compound  symmetry  case  functional  remark  result
amorphous zinc tin silicon tellurium oxide (Sn/(Zn+Sn+Si+Te) = 0.36, Si/(Zn+Sn+Si+Te) = 0.14, Te/(Zn+Sn+Si+Te) = 0.09)  -  -  ML-DFT-r2SCAN  a learned potential made the glass  ε_s 12.8
amorphous Ti36Hf34Pt30 oxynitride with 6% N  -  -  ML-DFT-r2SCAN  a learned potential made the glass  ε_s 21.5
Sr2BeZrS5  Pmmm  interstitial S  ML-r²SCAN with HSE06 band edges  further charges may be stable  (+/0) level relative to the valence band maximum 0.53 eV
Hf(0001) on AlF3(10−10) (rhombohedral trifluoride structure)  -  -  ML-r²SCAN+rVV10 with HSE06 band edges  -  n-type Schottky barrier height 3.18 eV